At the ML-r2SCAN level, cubic Ca2Ge3Sb21Ru8 [Im-3] shows a vibrational contribution to the free energy at 100 K of 20.6 meV/atom.

According to ML-r2SCAN+rVV10 with HSE06 band edges, Ba2OTe(001) (P4/nmm) on a gallium selenide (0001) (P63/mmc) substrate has a conduction band offset E_c(film) − E_c(substrate) of 1.48 eV.

According to ML-r2SCAN, orthorhombic BaB4S7 [Pmn21] (at 300 K) has an off-diagonal contribution to lattice thermal conductivity in percent of 3.8.

At the ML-r2SCAN level, cubic Ca12Ni6Al [Im-3] shows a P(E_F) of -8 %.